Estimated by a model fitted to DFT

With ML-estimated HSE06, we obtain for a single Li interstitial adjacent to the W-on-Hf substitution in monoclinic HfO2 (remark: shallow levels aren't counted) a +1/0 ionization level above the VBM of 4.51 eV. Calculations on the N_Si-H_i pair in 4H-SiC with ML-estimated HSE06 yield a fixed-charge binding energy for N_Si(0) + H_i(-1) → N_Si–H_i(-1) of 1.4 eV. Calculations on Zr on Ga's site next to interstitial Cu in hexagonal GaN with ML-HSE06 (remark: shallow levels aren't counted) yield a +3/+2 level, VBM-referenced of 0.03 eV.